Approximate values: calculated results with some random noise added.

As for a pair made of F at the C position and Si on the C site (F_C–Si_C) in 4H-SiC, the binding energy (positive if they attract) (between neutral defects) with approximate HSE06 comes out at 1.12 eV.
The approximate HSE06 data give the binding energy (positive if they attract) (between neutral defects) for a pair made of C at the O position and Ge at the Si position (C_O–Ge_Si) in alpha-quartz SiO₂ (remark: C_O–Ge_Si can rearrange into a lower defect) as 1.0 eV.
The value we adopt for the approximate HSE06 binding energy (positive if they attract) (between neutral defects) of Y on Zr's site next to Y on Zr's site in HfZrO4 (Pc, an ordered alloy) is about 0.43 eV.
Result for Ge on Si's site next to Mg on Si's site in alpha-quartz SiO2 (P3221) (remark: the host may rearrange around Mg_Si(0)), approximate HSE06 level, binding energy (positive if they attract) (between neutral defects): about 0.2 eV.
System: a pair made of Sn at the Hf position and a F interstitial (Sn_Hf–Fᵢ) in monoclinic HfO₂ (remark: Sn_Hf–F_i can rearrange into a lower defect; the host may rearrange around F_i(0); F_i can rearrange into a lower defect); functional: approximate HSE06; binding energy (positive if they attract) (between neutral defects): about -0.7 eV.
This section concerns a pair made of Cl at the O position and Ge at the Al position (Cl_O–Ge_Al) in alpha-Al₂O₃, whose binding energy (positive if they attract) (between neutral defects) in approximate HSE06 is about 4.20 eV.
The approximate HSE06 result for the binding energy (positive if they attract) (between neutral defects) of a pair made of Al at the In position and Mo at the In position (Al_In–Mo_In) in bixbyite In₂O₃ is -0.1 eV.
